Surrogate-model predictions

At the ML-hybrid DFT (HSE06) level, Ta on Hf's site next to interstitial vanadium (V, which isn't a vacancy) in monoclinic HfO2 (space group P21/c) (remark: shallow levels aren't counted) shows a transition level above valence band (+2/+1) of 3.65 eV.